Surrogate-model predictions

| compound | space group | case | functional | remark | result |
|---|---|---|---|---|---|
| 2H-MoS2 | P63/mmc | Mg on the Mo site paired with N replacing a S atom | ML-predicted HSE06 | - | binding energy of the 0 complex 0.7 eV |
| monoclinic HfO2 | - | substitutional nitrogen on the oxygen sublattice paired with nitrogen replacing an oxygen atom | ML-estimated HSE06 | - | binding energy, neutral complex from neutral partners 1.63 eV |
| diamond cubic Si | Fd-3m | Ag_Si-Zn_Si pair | ML-estimated HSE06 | shallow levels aren't counted | E_C − ε(+1/0) 1.05 eV |
| α-quartz SiO2 | - | vacancy left by a missing Si atom immediately neighbouring a single Be atom replacing Si | estimated HSE06 | - | binding energy of the -1 complex 1.82 eV |
| GeO2 | P42/mnm | vacancy-mediated C_O (V_O partner) in the 0 charge state, rutile | estimated r2SCAN | - | activation energy for migration 2.87 eV |
| cubic BN | - | N monovacancy next to a single Sb atom replacing B | ML-HSE06 | shallow levels aren't counted | ε(+2/+1) − E_V 2.15 eV |
| ZrO2 | P21/c | Cd_Zr–V_Zr complex [-6], monoclinic | surrogate r2SCAN | - | migration barrier 2.17 eV |
| YOF | R-3m | interstitial Au diffusion, rhombohedral, charge +1 | ML-r2SCAN | - | diffusion barrier 1.31 eV |
| zircon-type ZrSiO4 | - | fluorine on the oxygen site beside arsenic substituting for silicon | surrogate HSE06 | shallow levels aren't counted | position of the 0/-2 level above the VBM 5.65 eV |
| Al2O3 | - | Cu_Al with a neighbouring V_Al in the -4 charge state, θ-phase | ML-estimated r2SCAN | - | migration barrier 2.21 eV |
| wurtzite GaN | - | first-neighbour pair formed by Na at an interstitial site and interstitial H | surrogate HSE06 | - | stabilization energy of the pair in H_i(-1) + Na_i(+1) → H_i–Na_i(0) 0.92 eV |
| C | Fd-3m | N on C's site next to Si on C's site | estimated HSE06 | shallow levels aren't counted | 0/-1 ionization level above the VBM 4.3 eV |
| zinc-blende SiGe | - | first-neighbour pair formed by the N_Ge substitutional defect and the Si monovacancy, an ordered alloy | ML-estimated HSE06 | - | binding energy of the complex formed via N_Ge(0) + v_Si(-1) → N_Ge–v_Si(-1) 1.72 eV |
| bulk 2H-WS2 | - | Si_W substitutional defect with Sn at a site normally held by W as its nearest neighbour | surrogate HSE06 | - | binding energy for E_F pinned at mid-gap -0.06 eV |
| InGaZnO4 | P2/m | B_Ga-F_i pair, an ordered alloy | ML-estimated HSE06 | shallow levels aren't counted | thermodynamic 0/-1 level above the valence band 1.34 eV |
| tetragonal SrTiO3 | - | Hf replacing a Sr atom next to a Li_Sr substitution | ML-predicted HSE06 | - | charge-conserving binding energy for Hf_Sr(0) + Li_Sr(-1) → Hf_Sr–Li_Sr(-1) -0.03 eV |